Task: estimate the ML-r2SCAN+rVV10 result for CuScTe2 (R3m) (remark: without LO-TO splitting).
Answer: top optical phonon 255 cm-1

Q: What does ML-r2SCAN give for Cs2CaH4 (I4/mmm) (remark: without LO-TO splitting)?
A: The top optical phonon is 1051 cm-1.

Q: What does ML-r2SCAN give for Sr2Si7O16 (R-3) (remark: without LO-TO splitting)?
A: The top optical phonon is 1095 cm-1.

Q: What does ML-r2SCAN give for BaSi(BO3)2 (R-3) (remark: without LO-TO splitting)?
A: The top optical phonon is 1285 cm-1.

Task: estimate the ML-r2SCAN+rVV10 result for C7H15ClN2O (P21) (remark: without LO-TO splitting).
Answer: top optical phonon 3421 cm-1

Q: What does ML-r2SCAN+U give for Fe7(PO4)6 (P-1) (remark: without LO-TO splitting)?
A: The top optical phonon is 1184 cm-1.

Q: What does ML-r2SCAN give for Sr4La7NdZn4O20 (I4/mcm) (remark: without LO-TO splitting)?
A: The top optical phonon is 631 cm-1.

Task: estimate the ML-HSEsol result for RaHf2Tl2Ag6TeS8 (C2/m) (remark: without LO-TO splitting).
Answer: top optical phonon 364 cm-1

Q: What does ML-r2SCAN give for MgHgS2 (P3m1) (remark: without LO-TO splitting)?
A: The top optical phonon is 332 cm-1.

Q: What does ML-r2SCAN give for Na2Si2O5 (P21/c) (remark: without LO-TO splitting)?
A: The top optical phonon is 1144 cm-1.

Q: What does ML-r2SCAN+rVV10 give for C12H18S6 (R-3) (remark: without LO-TO splitting)?
A: The top optical phonon is 3140 cm-1.

Q: What does ML-r2SCAN+U give for RbInOF3 (Pbam) (remark: without LO-TO splitting)?
A: The top optical phonon is 989 cm-1.

Task: estimate the ML-PBEsol+U result for CaY3Ti4O12 (Pm) (remark: without LO-TO splitting).
Answer: top optical phonon 687 cm-1

Task: estimate the ML-r2SCANh result for AlRhSe3 (Pnma) (remark: without LO-TO splitting).
Answer: top optical phonon 402 cm-1

Task: estimate the ML-r2SCAN+U result for Ca3Mn2Ti4O14 (C2/c) (remark: without LO-TO splitting).
Answer: top optical phonon 808 cm-1

Q: What does ML-r2SCAN+rVV10 give for LiPaO2(NO4)·4H2O (P4/n) (remark: without LO-TO splitting)?
A: The top optical phonon is 3775 cm-1.